Surrogate-model predictions

Formula, System, Method, Remark, +2/+1 charge-state transition energy above the VBM [eV]
3C-SiC, substitutional Ge on the C site and Ru occupying one Si site side by side, estimated HSE06, shallow levels aren't counted, 1.06